formula & method & electron barrier height [eV] \\
\hline
TiO₂(001) (anatase structure) covered by Sc(0001) & ML-r²SCAN+rVV10 with HSE06 band edges & 0.0 \\
ZnTiO₃(0001) (ilmenite structure) covered by K(110) & ML-r²SCAN+rVV10 with HSE06 band edges & 0.7 \\
CaWO₄(112) (scheelite structure) covered by TiN(001) & ML-r²SCAN+rVV10 with HSE06 band edges & 0.6 \\
NiAl(110) on In2O3(0001) (corundum structure) & ML-r²SCAN+rVV10 with HSE06 band edges & -0.6 \\